ML estimates for possibly hypothetical materials (not first-principles results):

ML-r2SCAN+rVV10 with HSE06 band edges gives F-43m AlAs(110) on P63/mmc MoTe2(0001), fit 2 a conduction offset (film less substrate) of 0.22 eV.
ML-r2SCAN+rVV10 with HSE06 band edges gives the ZrMo₂O₈(11-1)/SiC₂N₄(100) heterojunction, coincidence cell 4 a conduction offset (film less substrate) of -2.70 eV.